Within ML-r2SCAN+U, Ba2Fe4CoMo2O16 (space group #203) is found to have an electron effective mass m* of 3.9 m₀.